Predictions of a model fitted to DFT:

We ran ML-r2SCAN+rVV10 with HSE06 band edges on Rh(111) deposited on rutile-type SnO₂(110) and found that its Schottky barrier to the conduction band is 0.17 eV.
When amorphous silicon boron calcium oxynitride (B/(Si+B+Ca) = 0.29, Ca/(Si+B+Ca) = 0.12, N/(N+O) = 0.72) is calculated with ML-r2SCAN+rVV10 (remark: a learned potential made the glass), the mass density is 2.69 g/cc.
When CsSbO₂ (Cmcm, #63) is calculated with ML-r²SCAN, the predicted E_gap is 2.67 eV.
We ran ML-r2SCAN+rVV10 on the (010) surface of CsTaS4 (Cm) and found that its E_surf is 0.30 J/m2.
When K₃Ba₉Ga₃GeTe₁₂Se₄ (C2/m, #12) is calculated with ML-HSE06, the predicted E_gap is 2.37 eV.
When a (112̄0)-oriented surface of ordered Ba₀.₂₅Sr₀.₇₅Cu (P3m1, #156) is calculated with ML-r2SCAN+rVV10, the E_surf is 0.61 J/m2.
When amorphous tantalum yttrium oxynitride (Y/(Ta+Y) = 0.08, N/(N+O) = 0.23) is calculated with an ML model of a learned potential, the mass density is 6.09 g/cc.
When Pd4Te3 (I4mm) is calculated with ML-r²SCAN, the predicted E_gap is 0.00 eV.
We ran ML-r2SCAN+rVV10 with HSE06 band edges on P-4m2 HgCdTe2(100) [zincblende (110)] on P-4m2 HgCdTe2(001) [zincblende (100)] and found that its valence band lineup (film measured from the substrate) is -0.03 eV.
When Ba₂LiCaAgF₁₀ (C2/m, #12) is calculated with ML-r²SCAN, the predicted E_gap is 1.07 eV.
We ran ML-r²SCAN on HfZrSiN₄ (Imma, #74) and found that its E_f is -1.45 eV/atom.
We ran ML-HSE06 on Na3Li3Ta2Se4S4 (Cmm2) and found that its predicted E_gap is 3.28 eV.
We ran ML-r2SCAN+rVV10 with HSE06 band edges on a Pt(111)/Ga₂AsP(100) [zincblende (110)] stack (remark: this method failed a lab check) and found that its Schottky barrier to the conduction band is 0.93 eV.
When a (110)-oriented surface of Au₂TeGe (Pm, #6) is calculated with ML-r²SCAN, the *CO adsorption energy ΔE from r2SCAN is -0.32 eV.
When YMg₂Sc₂Al₈Zn (Pmm2, #25) is calculated with ML-r²SCAN, the predicted E_gap is 0.00 eV.
When an Al dopant on a Mg site (Al_Mg) in 6H-perovskite Ba₃MgSb₂O₉ is calculated with ML-DD-RSH-CAM (remark: further charges may be stable), the E(1+/0) - E_VBM is 5.87 eV.
When a (112)-oriented surface of CsZnSb (I4/mmm, #139) (from the bulk band edges) is calculated with ML-r2SCAN+rVV10, the ionization potential is 3.25 eV.
When a (201̄)-oriented surface of Al₄TiO₈ (C2/m, #12) (from the bulk band edges) is calculated with ML-r²SCAN, the ionization potential is 9.32 eV.
We ran ML-r²SCAN on a (010)-oriented surface of BaCa₆Sc₂Ga₃B₃O₁₉ (P1̄, #2) (from the bulk band edges) and found that its ionization potential is 5.93 eV.
We ran ML-r²SCAN on TaMnNb₅Mo₇ (Immm, #71) and found that its plasma energy is 5.29 eV.
We ran ML-r2SCAN+U on CaCrF₅ (P2₁, #4) and found that its conduction-band effective mass is 3.7 m_0.
We ran ML-r2SCAN+rVV10 on amorphous In61Zn23Si16 oxide (remark: a learned potential made the glass) and found that its ΔE_form is -1.96 eV/atom.
When MnFe₃AuN₄ (Cm, #8) is calculated with ML-r²SCAN, the E_f is -0.10 eV/atom.
When SrFeSi₂O₆ (R3m, #160) is calculated with ML-r2SCAN+U, the E_f is -2.88 eV/atom.